ML-r²SCAN+rVV10 with HSE06 band edges predicts that I4/mmm Ca4P2O(110) on R-3m CaCN2(01-12) has a valence band offset ΔE_v (positive if lower in CaCN2) of 2.49 eV.
ML-r²SCAN+rVV10 with HSE06 band edges gives Fm-3m NaCl(100) on R-3m BaTiF6(10-10) a valence band offset ΔE_v (positive if lower in BaTiF6) of 2.99 eV.
ML-r²SCAN+rVV10 with HSE06 band edges gives cubic LaAlO3(110) with a HgCdTe2(001) [zincblende (100)] overlayer, fit 3 a valence band offset ΔE_v (positive if lower in LaAlO3) of 2.44 eV.
ML-r²SCAN+rVV10 with HSE06 band edges gives TlCl(110) with a ZnGa2O4(110) overlayer a valence band offset ΔE_v (positive if lower in TlCl) of -1.55 eV.
ML-r²SCAN+rVV10 with HSE06 band edges predicts that InGaAs2(112) [zincblende (110)] with a cubic CuI(110) overlayer has a valence band offset ΔE_v (positive if lower in InGaAs2) of -0.33 eV.
ML-r²SCAN+rVV10 with HSE06 band edges gives F-43m BP(100) on R-3m NaInSe2(10-11) a valence band offset ΔE_v (positive if lower in NaInSe2) of 1.03 eV.
ML-r²SCAN+rVV10 with HSE06 band edges gives Si(111) with a Si(111) overlayer, fit 3 a valence band offset ΔE_v (positive if lower in the substrate) of 0.03 eV.
ML-r²SCAN+rVV10 with HSE06 band edges gives MgSe(100) with a BaS(100) overlayer a valence band offset ΔE_v (positive if lower in MgSe) of -0.73 eV.
ML-r²SCAN+rVV10 with HSE06 band edges predicts that Cs2TeBr6(111) with a RbErO2(0001) overlayer (remark: 4f levels left out) has a valence band offset ΔE_v (positive if lower in Cs2TeBr6) of 1.54 eV.
ML-r²SCAN+rVV10 with HSE06 band edges gives CuInSe2(101) with a BaF2(110) overlayer a valence band offset ΔE_v (positive if lower in CuInSe2) of -4.14 eV.
ML-r²SCAN+rVV10 with HSE06 band edges gives TaON(100) with a BaO(100) overlayer a valence band offset ΔE_v (positive if lower in TaON) of 2.10 eV.
ML-r²SCAN+rVV10 with HSE06 band edges gives TlI(010) with a NaBr(110) overlayer, fit 3 a valence band offset ΔE_v (positive if lower in TlI) of -1.59 eV.